Estimated by a model fitted to DFT

hexagonal Mg(10-10) deposited on cubic LaMg(110) | ML-r²SCAN+rVV10 | work of separation per unit area 1.51 J m-2